Wherever a method is named below, the value is a machine-learned estimate of what it would give, not a calculation or measurement. Some random noise has been added.

When interstitial Nb at the interface between HfOs (relaxed from COD 1523505) and Si(110) (remark: an idealized interface) is treated with estimated r2SCAN, the dopant segregation energy (positive if the dopant prefers the semiconductor interior to every interface site) is -2.0 eV.
Property: bulk-to-interface segregation energy; system: a single Cr interstitial sitting between the NiSi (MnP type) film and the SiGe(001) surface (remark: an idealized interface); estimated r2SCAN value: about -2.38 eV.
Estimated r2SCAN best-site segregation energy (interface minus semiconductor interior) for an extra Ni atom between lattice sites sitting between the Y2In film and the Si(001) surface (remark: an idealized interface): -1.2 eV.
The predicted segregation energy per atom (most stable interface position minus a position inside the semiconductor) for the PdGa (relaxed from COD 8103055)/Si(110) heterointerface hosting substitutional Ga on the Si site (remark: an idealized interface), using estimated r2SCAN, is about -1.4 eV.
Q: What is the estimated r2SCAN segregation energy per dopant atom for the Ag interstitial at the junction of Sc3In (relaxed from COD 2310365) and Si(110) (remark: an idealized interface)? A: -2.0 eV.
As for PtZn (relaxed from COD 1522602) on Si(001) with Cl at an interstitial site at the interface (remark: an idealized interface), the dopant segregation energy (positive if the dopant prefers the semiconductor interior to every interface site) with estimated r2SCAN comes out at about -2.88 eV.
For interstitial Au sitting between the Hf3Ge2 film and the Si(001) surface (remark: an idealized interface), the interfacial segregation energy (energy at the preferred interface site, taking the semiconductor interior as zero) expected from estimated r2SCAN is -2.6 eV.
The entry for substitutional Se at the buried interface of ZrCu5-covered Si(111) (remark: an idealized interface) records the estimated r2SCAN best-site segregation energy (interface minus semiconductor interior) as -2.6 eV.
Evaluating the best-site segregation energy (interface minus semiconductor interior) for the Pt3Si/SiGe(001) interface with interstitial Au (remark: an idealized interface) with estimated r2SCAN gives -1.9 eV.
[estimated r2SCAN] The segregation energy per dopant atom for vanadium at an interstitial site in the interfacial region of PtSn4 (relaxed from COD 1522862)/Si(110) (remark: an idealized interface) is about -1.5 eV.
In the estimated r2SCAN description of the Sb-on-Si substitution sitting between the amorphous Lu0.8Ti0.2O1.6 film and the Si(001) surface (remark: an idealized interface; a learned potential made the glass), the segregation energy (energy change on moving the dopant from inside the semiconductor to its most stable interface site) is about -0.6 eV.
With exchange and correlation described by estimated r2SCAN, the segregation energy per atom (most stable interface position minus a position inside the semiconductor) for one Hf atom in an interstitial position sitting between the Cd film and the SiGe(110) surface (remark: an idealized interface) is -1.8 eV.
The table lists the estimated r2SCAN segregation energy per atom (most stable interface position minus a position inside the semiconductor) for interstitial Au at the interface that Si(111) forms with PdGe (MnP type) (remark: an idealized interface) as about -2.3 eV.
Based on estimated r2SCAN, the best-site segregation energy for a single B interstitial in the interfacial region of Ta5B6/Si(110) (remark: an idealized interface) is estimated at -3.2 eV.
Next is the Zr3Au/Si(110) heterointerface hosting one Mg atom in place of a host Si atom (remark: an idealized interface), where estimated r2SCAN puts the dopant segregation energy (best interface site relative to the semiconductor interior, negative if the interface is preferred) at about -2.9 eV.
The estimated r2SCAN data give the best-site segregation energy (interface minus semiconductor interior) for an interstitial Al atom in the interfacial region of AuGa/Ge(110) (remark: an idealized interface) as about -2.44 eV.
The short answer is that the estimated r2SCAN segregation energy (negative when the best interface site is more stable than a site inside the semiconductor) for the IrSi/SiGe(001) interface with the Ru_i defect (remark: an idealized interface) is about -1.5 eV.
